# Approximate values from a learned model for real and hypothetical materials

We ran ML-r2SCAN+rVV10 on P63/mmc WS2(0001) on P-62m Pd2Si(10-10), fit 4 (remark: this method failed a lab check) and found that its W_sep is 0.83 J m⁻².